Estimates, from a fitted model

ML-estimated lattice part of the thermal conductivity [W/(m K)]:
Pr0.9Fe4Sb11.88P0.12 | 1.28
I4̄2d Ag₀.₅₁InZn₀.₄₉Se₂ | 1.49
Cr0.3Fe0.7Si2 | 8.6
PdIrSb₆ | 2.31
B₇Sb₄Pb | 12.5
Ni₈Be₃₆N₅ | 18.5
AgZnP | 1.34
Pm-3m HfAl1.2Zn1.8 | 8.0
LuTbGe | 4.66
I4/mmm K(CuTe)2 | 1.03
GeBi₃SbS₇ | 0.71
MgCuAs0.05P0.95 | 2.15
La₀.₈₉Fe₄Bi₀.₂₅Sb₁₁.₇₇ | 1.37
GaCa₃As₃ | 1.72
InPTe₃ | 0.63
Ag₁₇Sb₃As₂Se₁₈ | 0.230
Sr₀.₉₄Fe₄Sb₁₁.₆₈Bi₀.₄ | 1.53
Ga₂Ca₃P₄ | 2.17
Na6Dy2Fe2S3O15 | 1.75
Al₂Eu₅Sb₆ | 1.15
TlAg₂Te₂ | 0.358
Ba2KRuO6 | 1.27
KCoS2 | 5.5
Cu₀.₄₄Ag₀.₅₆InTe₂ | 1.92
Sr0.94Fe0.8Rh3.2Sb12.08 | 1.53
Cu₀.₅Ag₀.₅InTe₂ | 2.01
Hg₃Sb₆PbSe₁₃ | 0.377
YbMn₂Si₁.₅P₀.₅ | 6.2
Zr₀.₀₅Hf₀.₉₅Se₂ | 3.81
RuGe0.17Sb2Te0.83 | 1.31
NaEuFe₄Sb₄ | 1.89
Mg3SbAs0.5Bi0.49Te0.01 | 0.90